Compound  Space group  Case  Functional  Remark  Result
Mg3Al2P4  C2/c  (110) surface, from the bulk band edges  ML-r²SCAN  -  ionization energy 4.77 eV
Sr2AlCu2BiS6  P4/mmm  -  ML-r²SCAN  -  static dielectric constant κ 23.7
Ca2MoTeO8  P2/c, No. 13  -  ML-r²SCAN  -  formation enthalpy -2.29 eV atom⁻¹
GaGeSrOx glass (Ga:Ge:Sr = 50:41:9)  -  -  an ML model of a learned potential  -  dens. 3.94 g/cm³
TaNb5Zn2  I4/mmm, No. 139  -  ML-r²SCAN  -  estimated electronic band gap 0.00 eV
Tl2PbBe2F8  R-3m, No. 166  -  ML-r2SCAN+rVV10  -  effective mass of electrons 0.92 mₑ
Ba2Sc2(Ga2O5)(GaO3)2  C2/c  neutral Sc vacancy, Sc-rich  ML-r²SCAN  -  defect formation enthalpy ΔHf 14.05 eV
Mg2IrZn  Cmcm, No. 63  -  ML-r²SCAN  -  ωp 4.71 eV
Te8H18O12Mo  P-1, No. 2  -  ML-r2SCAN+rVV10  -  effective mass (holes) 4.1 mₑ
interface between Cr(110) and Y-terminated YB2(0001)  -  -  ML-r2SCAN+rVV10  this method failed a lab check  interface separation energy 3.17 J m⁻²
Na10MgFe2Cu6O15  P-4  -  ML-r2SCAN+U  -  bulk modulus B0 86 GPa
EuMg11USn3O9  P21/c, No. 14  -  ML-HSE06  -  estimated electronic band gap 0.22 eV
SiAlSrOx glass (Si:Al:Sr = 72:16:12)  -  -  an ML model of a learned potential  -  dens. 2.55 g/cm³
Gd2TeS2  P21/c, No. 14  -  ML-r²SCAN  without LO-TO splitting  highest phonon wavenumber at q = 0 (without LO–TO splitting) 310 cm^-1
La2ScHfAs4  P2/m, No. 10  -  ML-r²SCAN  -  formation enthalpy -1.59 eV atom⁻¹
Hf3TaN2  Cmcm, No. 63  -  ML-r²SCAN  -  formation enthalpy -1.27 eV atom⁻¹
dmitryivanovite (CaAl2O4)  -  -  ML-r2SCANh  -  optical permittivity ε_opt 2.73
interface between Pb(111) and Sn-terminated CaSnO3(010)  -  -  ML-r2SCAN+rVV10  this method failed a lab check  interface separation energy 0.87 J m⁻²
La2BiN  R-3m, No. 166  -  ML-r²SCAN  -  average linear thermal expansion coefficient at 300 K 10.9 ×10⁻⁶ K⁻¹
AuAlSe2  P21/m, No. 11  -  ML-r2SCAN+rVV10  -  bulk modulus B0 34.1 GPa
C4H12GaLi  P21/c, No. 14  -  ML-r2SCAN+rVV10  -  effective mass (holes) 10.9 mₑ
KCaCdAlS4  Pc  -  ML-r2SCANh  -  optical permittivity ε_opt 3.94
In6Al2OF  Fm-3m, No. 225  -  ML-r2SCAN+rVV10  -  modulus of elasticity in shear 14.9 GPa
InGaAs2  C2, No. 5  N-on-As substitution, optimal growth conditions for forming the defect  ML-r2SCAN with HSE06 band edges  further charges may be stable  formation energy with the Fermi level at midgap 1.65 eV